Learned estimates of DFT results for possibly hypothetical materials (not simulated directly):

When Hg0.0625Cd0.1875Mg0.75Se/In0.875Al0.125As on GaAs0.375Sb0.625(001) is calculated with ML-HSE06 with spin–orbit coupling, the estimated energy gap of the first layer is 2.66 eV. When the ZnCdSe (56.25% Zn)–Hg0.1875Cd0.125Mg0.6875Se heterointerface, (001) orientation, at the in-plane lattice constant of InP is calculated with ML-HSE06 with spin–orbit coupling, the estimated energy gap of the first layer is 1.78 eV. We ran ML-HSE06 with spin–orbit coupling on GaAs/InAs0.4375P0.5625 on GaSb(001) and found that its estimated energy gap of the first layer is 0.255 eV. When CdS/Hg0.375Mg0.625S0.8125Te0.1875 on Zn0.4375Cd0.5625Se(001) is calculated with ML-HSE06 with spin–orbit coupling, the estimated energy gap of the first layer is 2.08 eV.